At the ML-r2SCAN meta-GGA level, Ga8Zn2La3SrSi6 (space group P-4m2, No. 115) shows a plasma frequency of 4.39 eV.